Properties predicted by machine learning for possibly hypothetical materials (not simulated directly)

1. monoclinic silver phosphide (Ag2P3) in C2/m, no. 12, hydrogen at an interstitial site: ML-HSE06 (remark: further charges may be stable) ε(0/+) − Ev 1.0 eV
2. Ca4GeP4 in P42/nmc, interstitial H: ML-r²SCAN with HSE06 band edges (remark: further charges may be stable) ε(0/+) − Ev 0.8 eV
3. monoclinic Ba2GaGeAs in P21/m, no. 11, arsenic-on-germanium antisite: ML-HSE06 (remark: further charges may be stable) ε(0/+) − Ev 0.3 eV
4. monoclinic Si3S7 in P21/c, no. 14, fluorine at the sulfur position: ML-HSE06 (remark: further charges may be stable) ε(0/+) − Ev 1.6 eV
5. tetragonal silver cadmium chloride (Ag2CdCl4) in I4/mmm, no. 139, native chlorine interstitial: ML-r²SCAN+rVV10 with HSE06 band edges (remark: further charges may be stable) ε(0/+) − Ev 0.8 eV
6. ScGaO3 in R-3c, O vacancy: ML-DD-RSH-CAM (remark: further charges may be stable) ε(0/+) − Ev 4.5 eV
7. trigonal barium zinc oxide (BaZnO2) in P3121, no. 152, manganese at the zinc position: ML-HSE06 (remark: further charges may be stable) ε(0/+) − Ev 1.8 eV
8. strontium vanadate fluorapatite (Sr5V3O12F), oxygen-on-fluorine antisite: ML-HSE06 (remark: further charges may be stable) ε(0/+) − Ev 0.3 eV
9. Ba3(BO3)P in P63/mmc, Ca on Ba's site: ML-HSE06 (remark: further charges may be stable) ε(0/+) − Ev 0.0 eV
10. MgGeN2 in Pna21, N vacancy: ML-HSE06 (remark: further charges may be stable) ε(0/+) − Ev 2.8 eV
11. Th3ZrO8 in Pm-3m, Th vacancy: ML-HSE06 (remark: further charges may be stable) ε(0/+) − Ev 1.1 eV
12. GaB2Sb3 in Cc, interstitial B: ML-HSE06 (remark: further charges may be stable) ε(0/+) − Ev 0.3 eV
13. tetragonal RbLi2AsS4 in I-42m, no. 121, sulfur-on-rubidium antisite: ML-HSE06 (remark: further charges may be stable) ε(0/+) − Ev 1.1 eV
14. monoclinic Ca4SiN4 in P21/c, no. 14, iron at the calcium position: ML-r²SCAN with HSE06 band edges (remark: further charges may be stable) ε(0/+) − Ev 1.4 eV
15. Fe2SeO in P3m1, O on Fe's site: ML-r²SCAN+rVV10 with HSE06 band edges (remark: further charges may be stable) ε(0/+) − Ev 0.4 eV
16. In3PO4 in P63, Sn on In's site: ML-DD-RSH-CAM (remark: further charges may be stable) ε(0/+) − Ev 0.9 eV
17. tetragonal MgIn2GeN4 in I-42m, no. 121, nitrogen-on-germanium antisite: ML-HSE06 (remark: further charges may be stable) ε(0/+) − Ev 1.9 eV
18. BaBeSiSe4 in Ama2, P on Si's site: ML-HSE06 (remark: further charges may be stable) ε(0/+) − Ev 2.0 eV
19. tetragonal copper zinc hafnium sulfide (Cu2ZnHfS4) in I-42m, no. 121, hydrogen at an interstitial site: ML-HSE06 (remark: further charges may be stable) ε(0/+) − Ev 1.2 eV
20. tetragonal cadmium tin phosphide (CdSnP2) in I-42d, no. 122, native tin interstitial: ML-HSE06 (remark: further charges may be stable) ε(0/+) − Ev 1.1 eV
21. monoclinic sodium lithium sulfide (NaLi3S2) in P21/m, no. 11, iron at the lithium position: ML-r²SCAN+rVV10 with HSE06 band edges (remark: further charges may be stable) ε(0/+) − Ev 2.7 eV
22. InPO4 in Cmcm, interstitial Cu: ML-HSE06 (remark: further charges may be stable) ε(0/+) − Ev 4.0 eV
23. SiO2 in C2221, N on O's site: ML-r²SCAN with HSE06 band edges (remark: further charges may be stable) ε(0/+) − Ev 1.2 eV
24. AgVF6 in P42/mcm, Rh on Ag's site: ML-DD-RSH-CAM (remark: further charges may be stable) ε(0/+) − Ev 3.6 eV
25. tetragonal Li2CN2 in I4/mmm, no. 139, phosphorus at the nitrogen position: ML-HSE06 (remark: further charges may be stable) ε(0/+) − Ev 0.8 eV
26. rhombohedral CdInAsTe in R3m, no. 160, bromine at the tellurium position: ML-HSE06 (remark: further charges may be stable) ε(0/+) − Ev 0.6 eV
27. monoclinic InPS3 in C2/m, no. 12, tin at the indium position: ML-HSE06 (remark: further charges may be stable) ε(0/+) − Ev 1.1 eV
28. monoclinic As2Te3 in C2/m, no. 12, fluorine at the arsenic position: ML-HSE06 (remark: further charges may be stable) ε(0/+) − Ev 0.3 eV
29. Na3Li3P2 in P-1, interstitial Na: ML-HSE06 (remark: further charges may be stable) ε(0/+) − Ev 1.7 eV
30. monoclinic magnesium zinc oxide (Mg3ZnO4) in Cm, no. 8, nitrogen at the oxygen position: ML-HSE06 (remark: further charges may be stable) ε(0/+) − Ev 0.8 eV
31. HgGaAsSe in R3m, interstitial Li: ML-HSE06 (remark: further charges may be stable) ε(0/+) − Ev 0.5 eV
32. ScAl7N8 in Cm, N vacancy: ML-r²SCAN with HSE06 band edges (remark: further charges may be stable) ε(0/+) − Ev 3.9 eV